Crystal, Theory, Remark, Electron barrier [eV]
single-layer SnS2 supported on PtTe2, ML-r2SCAN+rVV10 with HSE06 band edges, this method failed a lab check, 0.2
monolayer GaSe on Ta(110), ML-r2SCAN+rVV10 with HSE06 band edges, this method failed a lab check, 1.6
single-layer HfS2 supported on Cu3Au(111), ML-r2SCAN+rVV10 with HSE06 band edges, this method failed a lab check, 0.3
single-layer arsenene supported on Ag(111), ML-r2SCAN+rVV10 with HSE06 band edges, this method failed a lab check, 0.5
single-layer PbI2 supported on Sb(01-12), ML-r2SCAN+rVV10 with HSE06 band edges, this method failed a lab check, 0.0
monolayer PdSe2 on TaN(100), ML-r2SCAN+rVV10 with HSE06 band edges, this method failed a lab check, 1.0
monolayer antimonene on Pd(111), ML-r2SCAN+rVV10 with HSE06 band edges, this method failed a lab check, 1.0
single-layer SnSe supported on TiN(110), ML-r2SCAN+rVV10 with HSE06 band edges, this method failed a lab check, 0.8
single-layer SnS supported on Ni(111), ML-r2SCAN+rVV10 with HSE06 band edges, this method failed a lab check, 0.8
single-layer GaS supported on Rh(110), ML-r2SCAN+rVV10 with HSE06 band edges, this method failed a lab check, 1.0
monolayer Bi2Te3 on IrTe2, ML-r2SCAN+rVV10 with HSE06 band edges, this method failed a lab check, -0.2
monolayer GaS on 1T-TaSe2, ML-r2SCAN+rVV10 with HSE06 band edges, this method failed a lab check, 1.4
single-layer MoS2 supported on TiC(100), ML-r2SCAN+rVV10 with HSE06 band edges, this method failed a lab check, 0.5
monolayer antimonene on Cu(110), ML-r2SCAN+rVV10 with HSE06 band edges, this method failed a lab check, 0.7
single-layer ZrS3 supported on ZrTe2, ML-r2SCAN+rVV10 with HSE06 band edges, this method failed a lab check, 0.4
single-layer BiOBr supported on Au(110), ML-r2SCAN+rVV10 with HSE06 band edges, this method failed a lab check, -0.3